Estimated by a model fitted to DFT

compound & symmetry & system & functional & migration barrier [eV] \\
\hline
Ga2O3 & C2/m & H migration by the interstitial mechanism, β-phase, charge -1 & surrogate HSE06 & 0.96 \\